These calculated values have been blurred a little, so none is exact

| Compound | Case | Theory | Remark | Result |
|---|---|---|---|---|
| 4H-carborundum | Si-P pair (Si_C–P_C) | approximate hybrid DFT (HSE06) | - | transition level below conduction band (+2/+1) 2.93 eV |
| cubic boron nitride | vacancy-C pair (Va_N–C_B) | approximate hybrid DFT (HSE06) | C_B–v_N can rearrange into a lower defect; at or just beyond a band edge in HSE06 | transition level below conduction band (+3/+2) 6.46 eV |
| monoclinic gallium sesquioxide | Li-Li pair (Li_Ga–Li_Ga) | approximate hybrid DFT (HSE06) | Li_Ga–Li_Ga(-4) may not be converged | transition level below conduction band (-3/-4) 1.28 eV |